Compound  Theory  Remark  Effective gate work function φm,eff [eV]
film of crystalline Ta on a-HfSiO₄, with 4.5 interfacial O atoms per nm²  ML-DFT-r2SCAN  a learned potential made the glass; this method failed a lab check  4.17
film of AlCr on a-Al₂O₃, with 2 interfacial O atoms per nm²  ML-DFT-r2SCAN  a learned potential made the glass; this method failed a lab check  3.77
Mn3Co on amorphous SiO2  ML-DFT-r2SCAN  a learned potential made the glass; this method failed a lab check  4.29
film of largely disordered Cd₃Ca on a-HfO₂  ML-DFT-r2SCAN  a learned potential made the glass; this method failed a lab check  3.44
film of largely disordered PbFe on a-HfO₂  ML-DFT-r2SCAN  a learned potential made the glass; this method failed a lab check  4.23
film of Tc₃Co on a-ZrO₂  ML-DFT-r2SCAN  a learned potential made the glass; this method failed a lab check  4.28
film of crystalline Nb₃HfC₄ on a-Al₂O₃  ML-DFT-r2SCAN  a learned potential made the glass; this method failed a lab check  3.99
film of Hf₃Pb on a-HfSiO₄, with 2 interfacial O atoms per nm²  ML-DFT-r2SCAN  a learned potential made the glass; this method failed a lab check  4.01
film of largely disordered Pt₃Sr on a-ZrO₂, with 2 interfacial O atoms per nm²  ML-DFT-r2SCAN  a learned potential made the glass; this method failed a lab check  4.51
film of Sc₃Ru on a-Al₂O₃  ML-DFT-r2SCAN  a learned potential made the glass; this method failed a lab check  3.41
film of HfZn on a-HfSiO₄  ML-DFT-r2SCAN  a learned potential made the glass; this method failed a lab check  3.99
film of Ni₃Cu on a-HfO₂, with 4.5 interfacial O atoms per nm²  ML-DFT-r2SCAN  a learned potential made the glass; this method failed a lab check  5.17